Estimates, from a fitted model

Columns: ML-estimated band gap [eV]; ML-estimated formation enthalpy [eV/atom]; ML-estimated relative permittivity; ML-estimated Debye temperature [kelvins]
Ag$_{3}$Bi$_{0.4}$Ga$_{0.6}$Se$_{3}$, 1.08 -0.29 19 155
La$_{2}$Zr$_{2}$Se$_{5}$S$_{2}$, 1.02 -2.0 30 248
Nd$_{2}$Zr$_{1.4}$Sn$_{0.6}$O$_{7}$, 4.69 -3.5 23 490
Li2MnSiS4, 3.36 -1.2 7.7 348
NaZnN$_{2}$, 1.89 -0.03 10 424
Cu1.8Ag0.2CdGeS4, 1.97 -0.51 10 291
TlCu3TiS4, 1.80 -0.72 10 250
DyFe0.96Mn0.04O3 (No. 62), 2.03 -2.9 27 477
Na$_{3}$VTe$_{4}$, 1.05 -0.68 12 124
Ba$_{3}$Ho$_{2}$As$_{4}$Se$_{16}$, 1.57 -1.0 14 184
LaSiTe$_{3}$, 1.28 -1.0 16 176
BaCe$_{0.7}$Y$_{0.3}$O$_{2.925}$, 3.78 -3.5 24 375
Sr3La3(Zn3O7)2, 3.89 -2.7 21 393
Ag$_{0.2}$Cd$_{0.75}$Gd$_{0.8}$Sm$_{1.3}$Te$_{4}$, 0.91 -1.3 20 183
BaLaNaSe$_{3}$, 2.89 -2.1 13 207
Na$_{5.96}$Cs$_{0.04}$MnSe$_{4}$, 2.47 -1.2 8 235
AgHg$_{2}$AlSe$_{4}$, 0.97 -0.47 16 165
Y(ZnTe)3, 0.87 -0.8 17 215
CdCu$_{2}$SiO$_{4}$, 2.08 -1.7 10 341
KMoAs0.85V0.15O6 (Pnma), 2.89 -1.9 11 337
NaIn$_{0.22}$Fe$_{0.78}$O$_{2}$, 2.31 -1.8 13 501
BaSi$_{1.6}$Sn$_{0.4}$S$_{5}$, 3.34 -1.3 10 263
CsTlO4, 2.83 -0.9 9 178
BeAl2Te4, 2.47 -0.58 9 238
Sm$_{2}$Mg$_{3}$Te$_{8}$Ge, 0.95 -1.1 16 194
In$_{4}$SnS$_{7}$, 1.95 -0.67 28 234
ZnIn2Se2.07Te1.93, 1.59 -0.59 11 194
Mg$_{1.9}$Cd$_{0.1}$AgGaTe$_{4}$, 1.87 -0.65 9 187
CaMnGe$_{1.6}$C$_{0.4}$O$_{6}$, 3.69 -2.3 10 445
Ag0.1Na0.9AsS2, 2.15 -0.61 15 226
CdInGaTeSe3, 1.92 -0.65 11 196
Ni3As0.2P1.8O8, 4.57 -2.0 6.7 572